| Crystal | Space group | System | Theory | Remark | Result |
|---|---|---|---|---|---|
| Ba2Y2Al6Rh5 | No. 62 | - | ML-DFT-r2SCAN | - | shear modulus 29.5 GPa |
| Sr4NiAu | C2/c | (11-3) surface | ML-RPBE | - | adsorption energy of O by RPBE -2.16 eV |
| KInS2 | P63 | interstitial Cu | an ML model of the study of a defect (r²SCAN+rVV10, against HSE06's band edges) | further charges may be stable | defect's formation energy in mid-gap, under the growth that favours it 0.66 eV |
| AgCd3 | No. 187 | Cd–Ag exchange defect, charge: 0 | ML-DFT-r2SCAN | - | energy to exchange two nearby atoms 0.17 eV |
| SrPd4B | No. 62 | - | ML-DFT-r2SCAN | - | resistivity at 300 K 15.9 μΩ cm |
| Ba3Br2 | No. 166 | - | ML-r²SCAN+rVV10 | - | formation energy -1.56 eV per atom |
| La3Zn3In5Pd2Pt | P4/mmm | - | ML-DFT-r2SCAN | - | formation energy -0.67 eV per atom |
| K3GaSiS5 | No. 9 | neutral Si monovacancy, silicon chemical potential at its upper limit | ML-DFT-r2SCAN | - | formation energy 3.87 eV |
| PtSn2(111)/CaMg2As2(0001) interface | - | - | ML-r²SCAN+rVV10 with HSE06 band edges | this method failed a lab check | electron barrier 1.20 eV |
| BaZrO3(110) on a TiO2(100) (P4_2/mnm) substrate | - | - | ML-r²SCAN+rVV10 with HSE06 band edges | - | valence offset (film less substrate) -0.34 eV |
| a-SiO2/(Mg,Tl)O_x/a-HfO2 (interlayer with Mg:Tl = 50:50 and 10.9×10¹⁴ cations cm⁻²) | - | - | ML-DFT-r2SCAN | a learned potential made the glass; this method failed a lab check; the HfO2 is largely crystalline | threshold shift -0.831 V |
| crystalline Ti3AlN4/a-ZrO2 stack | - | - | ML-DFT-r2SCAN | a learned potential made the glass; this method failed a lab check | effective work function 3.61 eV |